ML estimates for possibly hypothetical materials (not first-principles results)

ZnAlSbS (R3m), zinc-site copper (Cu_Zn)
functional: an ML model of the study of a defect (r²SCAN, against HSE06's band edges, with one trapped carrier's self-interaction removed)
remark: further charges may be stable
defect formation energy at mid-gap under the most favorable growth conditions: 0.33 eV

Li2Ca2MgGe2Se6 (R-3m), hydrogen interstitial defect (H_i)
functional: an ML model of the study of a defect (r²SCAN, against HSE06's band edges)
remark: further charges may be stable
defect formation energy at mid-gap under the most favorable growth conditions: 1.67 eV

GaPb/ZrO2 gate stack, with 4.5 interfacial O atoms per nm²
functional: ML-r2SCAN
remark: a learned potential made the glass; this method failed a lab check
effective work function (EWF): 4.43 eV

MnRhCu2 (P4/mmm)
functional: ML-r2SCAN
Drude plasma energy ħΩ_p: 4.67 eV

Sc3Pd8 (C2/m), (113) facet
functional: ML-r2SCAN
work function φ: 4.29 eV

WNi6Al (P4/mmm), (112) facet
functional: ML-RPBE
E_ad of O using RPBE: -0.82 eV

Co61P23B10Fe6 metallic glass
functional: ML-r2SCAN
remark: a learned potential made the glass
formation energy E_f: -0.16 eV per atom

amorphous Si69Pb31 oxide
functional: ML-r²SCAN+rVV10
remark: a learned potential made the glass
Young's modulus: 46.5 GPa

LiBaBiTe3 (P21/m)
functional: ML-r²SCAN+rVV10
formation energy: -1.10 eV per atom

Gd3AlO6 (R-3), O migration by the vacancy mechanism, charge: -2, path: the easiest
functional: ML-r²SCAN on a learned potential's paths
migration barrier: 0.70 eV

SrTlCl (P-421m)
functional: ML-rev-vdW-DF2
predicted band gap: 0.00 eV

ScB12/β-Ga2O3(001)
functional: ML-r2SCAN
areal energy density of the interface: 0.13 J/m2